Rough figures, taken from calculations and perturbed at random

approximate HSE06 hybrid DFT run on La2O3 (space group P-3m1), Pd migration by the interstitial mechanism, hexagonal, charge 0 finished: migration barrier (within the (0 0 1) plane) = 0.2 eV
approximate HSE06 hybrid DFT run on bixbyite In2O3 (space group Ia-3), C on O's site (remark: at or just beyond a band edge in HSE06) finished: transition level above valence band (+2/-1) = 3.4 eV
approximate HSE06 hybrid DFT run on C (space group Fd-3m), interstitial H complexed with a substitutional As dopant finished: binding energy (positive if they attract) (Fermi level at the conduction band's bottom) = 1.01 eV
approximate r2SCAN meta-GGA run on SiC (space group P63mc), N migration by the vacancy mechanism, 4H, on Si's site, paired with a vacancy of Si, charge +1 (remark: In r2SCAN a form with the empty site further from the guest, or the host further rearranged, lies up to 0.9 eV below the lowest compact form; In r2SCAN the search met a form with two or more host atoms on other elements' sites, 7.3 eV under the path's top; The program warned of excitonic_instability at the lowest form or on the highest hop, so an electronic state may not be the lowest; At the highest saddle the closed shell isn't the lowest electronic state) finished: migration barrier (within the (0 0 1) plane) = 6.7 eV
approximate HSE06 hybrid DFT run on monoclinic O2Zr (space group P21/c), Ta replacing Zr complexed with Cl replacing O finished: transition level above valence band (0/-2) = 5 eV
approximate HSE06 hybrid DFT run on Si, interstitial Mn complexed with a substitutional Ga dopant finished: binding energy (positive if they attract) (Fermi level at mid-gap) = 0.89 eV
approximate HSE06 hybrid DFT run on cubic Y2O3 (space group Ia-3), Ca on Y's site next to Si on Y's site finished: transition level above valence band (+1/0) = 0.9 eV
approximate HSE06 hybrid DFT run on β-Ga2O3, S replacing O complexed with F replacing O finished: binding energy (positive if they attract) (Fermi level at mid-gap) = -0.06 eV
approximate r2SCAN meta-GGA run on ZnSe (space group F-43m), Si migration by the vacancy mechanism, zinc-blende, on Zn's site, paired with a vacancy of Zn, charge 0 finished: migration barrier (in all three dimensions) = 2.09 eV
approximate HSE06 hybrid DFT run on OZn, Na replacing Zn complexed with Na replacing Zn (remark: a level of Na_Zn may be missing) finished: binding energy (positive if they attract) (Na_Zn(-1) + Na_Zn(-1) → Na_Zn–Na_Zn(-2)) = -0.62 eV
approximate HSE06 hybrid DFT run on β-N4Si3, interstitial H complexed with a Si antisite on the N site finished: binding energy (positive if they attract) (Si_N(-1) + H_i(+1) → Si_N–H_i(0)) = 2.41 eV
approximate HSE06 hybrid DFT run on rutile O2Ti (space group P42/mnm), Ti monovacancy complexed with F replacing O (remark: sensitive to the host's soft mode; F_O–v_Ti can rearrange into a lower defect) finished: binding energy (positive if they attract) (F_O(+1) + v_Ti(-4) → F_O–v_Ti(-3)) = 0.7 eV
approximate HSE06 hybrid DFT run on monoclinic HfO2 (space group P21/c), interstitial H complexed with W replacing Hf finished: binding energy (positive if they attract) (W_Hf(0) + H_i(+1) → W_Hf–H_i(+1)) = 0.16 eV
approximate HSE06 hybrid DFT run on GaN, Li replacing Ga complexed with Fe replacing Ga finished: binding energy (positive if they attract) (between neutral defects) = 0.18 eV
approximate HSE06 hybrid DFT run on zircon-type HfO4Si, Si monovacancy complexed with P replacing Si (remark: P_Si–v_Si(+1) can rearrange into a lower defect; P_Si–v_Si can rearrange into a lower defect; v_Si(0) can rearrange into a lower defect; v_Si can rearrange into a lower defect) finished: binding energy (positive if they attract) (P_Si(+1) + v_Si(0) → P_Si–v_Si(+1)) = -0.16 eV
approximate HSE06 hybrid DFT run on h-BN, C replacing N complexed with Al replacing B finished: binding energy (positive if they attract) (Al_B(0) + C_N(+1) → Al_B–C_N(+1)) = 1.04 eV
approximate HSE06 hybrid DFT run on zinc-blende GaAs (space group F-43m), Be on Ga's site next to Cu on Ga's site finished: binding energy (positive if they attract) (Fermi level at mid-gap) = -0.65 eV
approximate r2SCAN meta-GGA run on ordered zinc-blende GeSi, Zn(i) migration, charge state 0 finished: migration barrier (in all three dimensions) = 0.6 eV
approximate HSE06 hybrid DFT run on 2H-MoS2, Se replacing S complexed with N replacing S (remark: N_S–Se_S(-1) has its parts in two layers) finished: binding energy (positive if they attract) (Fermi level at mid-gap) = 0.38 eV
approximate HSE06 hybrid DFT run on AlN, In(i) migration, charge state +1 (remark: r2SCAN's barrier changed by +0.47 eV from the smaller supercell to the larger, so it may not be converged in the cell's size) finished: migration barrier (within the (0 0 1) plane) = 0.01 eV
approximate r2SCAN meta-GGA run on SrTiO3 (space group I4/mcm), C migration by the interstitial mechanism, tetragonal, charge +4 finished: migration barrier (in all three dimensions) = 1.83 eV
approximate HSE06 hybrid DFT run on cubic O3Sc2, Si replacing Sc complexed with N replacing O finished: binding energy (positive if they attract) (N_O(+1) + Si_Sc(+1) → N_O–Si_Sc(+2)) = 0.86 eV
approximate HSE06 hybrid DFT run on tetragonal rutile O2Sn, Sn monovacancy complexed with F replacing O (remark: the host may rearrange around F_O–v_Sn(+1); F_O–v_Sn can rearrange into a lower defect; v_Sn(0) can rearrange into a lower defect; the host may rearrange around v_Sn(0); v_Sn can rearrange into a lower defect) finished: binding energy (positive if they attract) (F_O(+1) + v_Sn(0) → F_O–v_Sn(+1)) = 1.53 eV
approximate r2SCAN meta-GGA run on ordered zinc-blende As2GaIn, O(i) migration, charge state 0 finished: migration barrier (within the (0 0 1) plane) = 1.55 eV
approximate HSE06 hybrid DFT run on alpha-quartz O2Si, Mg replacing Si complexed with Hf replacing Si (remark: the host may rearrange around Hf_Si–Mg_Si(0)) finished: transition level above valence band (0/-1) = 3.39 eV
approximate HSE06 hybrid DFT run on Si2N2O (space group Cmc21), vacancy of N next to a vacancy of Si (remark: v_N–v_Si can rearrange into a lower defect) finished: transition level above valence band (+2/+1) = 0.43 eV
approximate r2SCAN meta-GGA run on rhombohedral FOY, H(i) migration, charge state -1 finished: migration barrier (in all three dimensions) = 0.85 eV
approximate HSE06 hybrid DFT run on α-Al2O3, F replacing O complexed with C replacing O (remark: C_O–F_O(-1) has rearranged away from the named sites) finished: transition level above valence band (0/-1) = 4.52 eV
approximate HSE06 hybrid DFT run on AlAs, As monovacancy complexed with Si replacing Al (remark: Si_Al–v_As can rearrange into a lower defect) finished: binding energy (positive if they attract) (between neutral defects) = 1.72 eV